Q: What does ML-r2SCAN give for Ta2NbS6 in C2/m?
A: The perceptual lightness L* is 70.1.

Task: estimate the ML-r²SCAN+rVV10 result for Ba2Ni5Sb4 in Fmmm.
Answer: perceptual lightness L* 70.7

Q: What does ML-r2SCAN give for Ta3Cr2Ru in P4/mmm?
A: The perceptual lightness L* is 79.3.

Task: estimate the ML-r2SCAN result for CaYGaSn2 in C2/m.
Answer: perceptual lightness L* 76.7

Task: estimate the ML-r²SCAN+rVV10 result for La21BiAs14 in P2/m.
Answer: perceptual lightness L* 64.2

Q: What does ML-r2SCAN give for HfScNb4Al4Ir4Au2 in P-4m2?
A: The perceptual lightness L* is 77.8.

Task: estimate the ML-r2SCAN result for Y3Zr2Al3 in Immm.
Answer: perceptual lightness L* 80.6

Q: What does ML-r2SCAN give for Fe3NiO in R3m?
A: The perceptual lightness L* is 76.7.